Calculated results with some random noise added

* α-Al2O3, nearest-neighbour pair of Zr occupying one Al site and the Ca-on-Al substitution: approximate HSE06 ε(+2/+1) above the valence band maximum 0.21 eV
* monoclinic HfO2 in P21/c, Al on Hf's site next to Al on Hf's site: approximate HSE06 (remark: the host may rearrange around Al_Hf–Al_Hf(+2); a lower state of Al_Hf–Al_Hf(+2) may be missing) energy of the +2/0 transition above the valence band top 0.4 eV
* wurtzite GaN in P63mc, As on N's site next to interstitial Li: approximate HSE06 neutral-state association energy 0.47 eV
* c-Si, complex of a single Ge atom replacing Si and an extra H atom between lattice sites at nearest-neighbour separation: approximate HSE06 Fermi-level-dependent binding energy at the conduction band's bottom 0.38 eV
* 4H-SiC in P63mc, silicon vacancy paired with an extra, interstitial hydrogen atom: approximate HSE06 (remark: v_Si–H_i can rearrange into a lower defect) transition level above valence band (-2/-3) 2.96 eV